Estimated by a model fitted to DFT

Q: What does ML-HSE06 give for tungsten substituting for hafnium next to a beryllium interstitial in monoclinic HfO2 (remark: shallow levels aren't counted)?
A: The position of the +1/0 level above the VBM is 4.27 eV.